## HoLaSe3 (Pnma, orthorhombic)
ML-r²SCAN+rVV10 results
remark: 4f levels left out
predicted bandgap volume deformation potential α_V: 2.55 eV

## AsMoO4 (Cmcm, orthorhombic)
ML-r²SCAN+U results
predicted bandgap volume deformation potential α_V: -0.44 eV

## HgGa4As4Se (R3m)
ML-DFT-r2SCAN results
predicted bandgap volume deformation potential α_V: -6.02 eV

## AgEr2OP2 (C2/m, monoclinic)
ML-DFT-r2SCAN results
remark: 4f levels left out
predicted bandgap volume deformation potential α_V: 0.66 eV

## Al2AsP (I-42d, tetragonal)
ML-DFT-r2SCAN results
predicted bandgap volume deformation potential α_V: 1.98 eV

## BaCsF11Ni4 (Pnnm, orthorhombic)
ML-r²SCAN+U results
predicted bandgap volume deformation potential α_V: -0.13 eV

## Bi2GeTe4 (R-3m, rhombohedral)
ML-r²SCAN+rVV10 results
predicted bandgap volume deformation potential α_V: 4.84 eV

## CeK4S8Y3 (R-3m, rhombohedral)
ML-r²SCAN+rVV10 results
predicted bandgap volume deformation potential α_V: 2.78 eV

## N2NaPa (Fd-3m, cubic)
ML-DFT-r2SCAN results
predicted bandgap volume deformation potential α_V: -0.37 eV

## Tb3NiAlS7 (P63)
ML-DFT-r2SCAN results
remark: 4f levels left out
predicted bandgap volume deformation potential α_V: 1.82 eV

## K2Ca5As5P (Pnma)
ML-r²SCAN+rVV10 results
predicted bandgap volume deformation potential α_V: 0.43 eV

## F12Fr3Hg4Rb (P6_3mc, hexagonal)
ML-DFT-r2SCAN results
predicted bandgap volume deformation potential α_V: 0.33 eV

## AlN4Sc3 (P2/c, monoclinic)
ML-DFT-r2SCAN results
predicted bandgap volume deformation potential α_V: 1.50 eV

## MgScRhO4 (Imma)
ML-DFT-r2SCAN results
predicted bandgap volume deformation potential α_V: -1.19 eV

## AlBe7N8Na7 (P-1, triclinic)
ML-DFT-r2SCAN results
predicted bandgap volume deformation potential α_V: -5.77 eV

## PtC10N2H8Cl2F2 (P-1, triclinic)
ML-r²SCAN+rVV10 results
predicted bandgap volume deformation potential α_V: 0.65 eV

## CaCo2O6 (C2/m, monoclinic)
ML-r²SCAN+U results
predicted bandgap volume deformation potential α_V: 0.96 eV

## Al3AsSe4Zn (P1, triclinic)
ML-r²SCAN+rVV10 results
predicted bandgap volume deformation potential α_V: -2.75 eV

## Ba3Ca3N2Te3 (I4/mmm, tetragonal)
ML-r²SCAN+rVV10 results
predicted bandgap volume deformation potential α_V: 2.61 eV

## CsO8P2Ta (C2/m, monoclinic)
ML-DFT-r2SCAN results
predicted bandgap volume deformation potential α_V: -0.90 eV

## C14H24Cu2O18 (P-1, triclinic)
ML-r²SCAN+rVV10 results
predicted bandgap volume deformation potential α_V: 0.49 eV

## C7H5KO5S (P-1, triclinic)
ML-r²SCAN+rVV10 results
predicted bandgap volume deformation potential α_V: 0.92 eV

## K3Al(O2)4 (I-42m)
ML-DFT-r2SCAN results
predicted bandgap volume deformation potential α_V: -1.77 eV

## Pr2GeS5 (Pbam)
ML-DFT-r2SCAN results
remark: 4f levels left out
predicted bandgap volume deformation potential α_V: 0.05 eV

## CrF4Mg (C2/c, monoclinic)
ML-r²SCAN+U results
predicted bandgap volume deformation potential α_V: 1.53 eV

## B6GaMg (Cmce, orthorhombic)
ML-DFT-r2SCAN results
predicted bandgap volume deformation potential α_V: 0.91 eV

## Ga2S3 (C2/m)
ML-DFT-r2SCAN results
predicted bandgap volume deformation potential α_V: -0.47 eV

## GaMg3O18Si8 (P-3c1, trigonal)
ML-r²SCAN+U results
predicted bandgap volume deformation potential α_V: 1.35 eV

## Cs4P21I (Cmcm)
ML-r²SCAN+rVV10 results
predicted bandgap volume deformation potential α_V: 2.80 eV

## F10I6K4Pb5Rb2 (P3_2, trigonal)
ML-r²SCAN+rVV10 results
predicted bandgap volume deformation potential α_V: 1.25 eV

## Ga3H3O8Sr2 (Cmce, orthorhombic)
ML-DFT-r2SCAN results
predicted bandgap volume deformation potential α_V: -3.13 eV

## GdKO3 (Pnma, orthorhombic)
ML-r²SCAN+U results
predicted bandgap volume deformation potential α_V: -1.67 eV